Estimates from a network trained on simulations for possibly hypothetical materials (not first-principles results).

When LiTi2N3 in Cmcm is calculated with ML-DFT (r2SCAN), the bulk modulus K is 145 GPa.
When Tc₂BaO₈ in No. 21 is calculated with ML-DFT (r2SCAN), the electron effective mass m* is 3.4 m0.